Crystal, Symmetry, Case, Theory, Remark, Result
film of Mg₂Cu on CdSe (0001̄), -, -, ML-r2SCAN with HSE06 band edges, this method failed a lab check, n-type Schottky barrier -0.25 eV
ThMo6Se6S2, R-3, -, ML-r2SCAN, -, high-frequency dielectric constant ε_∞ 15.5
SmAg₆Ge₂Pt, "Pm, monoclinic", (100)-oriented surface, ML-r2SCAN, -, work function 4.16 eV
Sr₂BrClO, "P4̄, tetragonal", -, ML-HSE06, -, estimated band-gap energy 4.97 eV
"In₀.₅₆₂₅Al₀.₃₁₂₅Ga₀.₁₂₅As/InAs heterojunction, strained to InAs (001)", -, -, ML-HSE06+SOC, this method failed a lab check, VBO (In₀.₅₆₂₅Al₀.₃₁₂₅Ga₀.₁₂₅As − InAs) -0.02 eV
LaZr₁₈AgSn₈Pt₄, "Imm2, orthorhombic", -, ML-r2SCAN, -, electron-phonon resistivity at 300 K 129 μΩ·cm
a-Te₀.₅₂Ge₀.₃₂Se₀.₁₆, -, -, ML-r2SCAN+D3, a learned potential made the glass, formation energy 0.01 eV/atom
bilayer CrSnTe3, -, -, ML-r2SCAN+rVV10, this method failed a lab check, energy per unit area required to separate the layers 0.327 J/m2
a-Te₀.₆Ge₀.₁₇Sb₀.₁₆Se₀.₀₇, -, -, an ML model of a learned potential, -, ρ 5.55 g cm⁻³
beryllium molybdenum selenide BeMo₃Se₄, "P1, triclinic", (11̄1)-oriented surface, ML-r2SCAN, -, γ_surf 0.43 J/m2
ScGaAl2O6, Cm, S on Sc's site, ML-r2SCAN with HSE06 band edges, further charges may be stable, (0/+1) donor level above the valence band 3.78 eV
BaCu3NbO5, C2/m, -, ML-PBEsol, -, estimated band-gap energy 0.67 eV